ML estimates:

Ba3Er2O9Te in P-3c1, #165
functional: ML-DFT-r2SCAN
effective mass of a hole (m*_h): 2.54 mₑ

O10RhRuSr4 in P21/c, #14
functional: an ML model of a calculation of effective masses (r2SCAN on HSE06's structure, without spin-orbit coupling)
mean hole effective mass m_h*: 6.4 mₑ

GaI4LiNa2 in P2/m, #10
functional: ML-r2SCAN+rVV10
effective mass of a hole (m*_h): 1.06 mₑ

AsCe2O16Rb6V3 in P-1, #2
functional: ML-r2SCAN+U
effective mass of a hole (m*_h): 15.8 mₑ

As3Nd15O35Sb2 in Cc, #9
functional: ML-DFT-r2SCAN
effective mass of a hole (m*_h): 11.4 mₑ

BeHgS2 in P-4m2, #115
functional: ML-r2SCAN+rVV10, without spin-orbit coupling, averaged at 300 K, over all directions
mean hole effective mass m_h*: 0.70 mₑ

Be3F7H11O4P13 in P-6m2, #187
functional: ML-r2SCAN+rVV10
effective mass of a hole (m*_h): 2.16 mₑ

IO8Sc2Tl in Cmmm, #65
functional: ML-DFT-r2SCAN
effective mass of a hole (m*_h): 2.13 mₑ

Ga2HfO12SnTa2 in C2/m, #12
functional: ML-DFT-r2SCAN
effective mass of a hole (m*_h): 2.79 mₑ

Ca2InO6Ta in Fdd2, #43
functional: ML-DFT-r2SCAN
effective mass of a hole (m*_h): 3.7 mₑ

CaCdCu4S4 in I41/amd, #141
functional: ML-DFT-r2SCAN
effective mass of a hole (m*_h): 1.27 mₑ

O4Re in C2/c, #15
functional: ML-r2SCAN+rVV10
effective mass of a hole (m*_h): 6.8 mₑ

Na3Np2SmTe6 in C2/m, #12
functional: ML-r2SCAN+rVV10
effective mass of a hole (m*_h): 0.97 mₑ

RbAlO2 (rubidium aluminate) in Fd-3m, #227
functional: ML-DFT-r2SCAN
effective mass of a hole (m*_h): 1.93 mₑ

AgTe3Tl in P3, #143
functional: ML-DFT-r2SCAN
effective mass of a hole (m*_h): 0.53 mₑ

SrYGa3O7 in Cmm2
functional: ML-r2SCAN+rVV10
effective mass of a hole (m*_h): 4.1 mₑ